Compound, Symmetry, Case, Method, Specific surface energy [J/m^2]
tetragonal Rh2B(201) surface, P4mm, -, ML-r2SCAN, 2.1
ZnInSiAs3, Cm, (11-1) surface, ML-r2SCAN+rVV10, 0.8
tetragonal Nb2Os4PSb(001) surface, P4/mmm, -, ML-r2SCAN, 1.3
monoclinic ordered Hf0.5Ti0.5S2(100) surface, P2/m, -, ML-r2SCAN+rVV10, 0.3
AuCaBi, Pnma, (101) surface, ML-r2SCAN, 0.5
tetragonal YSc8(114) surface, I4/mmm, -, ML-r2SCAN, 1.1
hexagonal Ca2IrGe3(20-21) surface, P6/mmm, -, ML-r2SCAN, 1.0
cubic ScMg3(100) surface, Fm-3m, -, ML-r2SCAN, 1.1